Estimates, from a fitted model

Columns: ML-estimated Young's modulus E [GPa]; ML-estimated thermal conductivity λ [W/(m K)]; ML-estimated heat of formation [eV/atom]; ML-estimated shear modulus μ [gigapascals]
Ti₀.₁₇Y₀.₈₃V₂ is 65 5.3 0.01 24.9
NbV2 is 108 14.2 -0.09 40.4
Ba₀.₄₂Ni₄Sb₂.₁₆Sn₉.₈₄ is 107 23.2 -0.26 40.8
Ca1 O6 is 34.0 1.99 -0.84 12.9
Ti₀.₈W₀.₂C is 502 28.9 -0.84 212
C2 Ru3 is 337 22.3 0.12 134
GeSnNi is 111 42.5 -0.24 41.3
Co3 O7 Ta1 is 235 4.71 -1.84 90
Ti₀.₉Nb₀.₁N is 454 42.9 -1.74 189
Co3 Dy3 Rb4 Se11 is 36.7 0.95 -1.33 14.0
TiAs0.015C0.86N0.085 is 443 29.9 -1.02 186
Hf3 O14 Ti4 is 236 3.48 -3.49 90
Ti0.98Sb0.02 is 123 17.8 -0.07 47.5
Ti₀.₀₈W₀.₉₂C is 595 42.5 -0.23 261
Hf₄.₅Zr₄.₅Mo₄NiO₀.₈₄ is 141 7.3 -0.49 51
Ce3 Li4 Sn4 is 78 1.92 -0.69 32.8